{"compound": "tetragonal Bi3PbLi4", "space_group": "#139", "method": "ML-r²SCAN", "predicted band gap [eV]": 0.0}
{"compound": "Gd7InNb8O32", "space_group": "C2", "method": "ML-r2SCAN+U", "remark": "without LO-TO splitting", "highest zone-center phonon [cm⁻¹]": 826}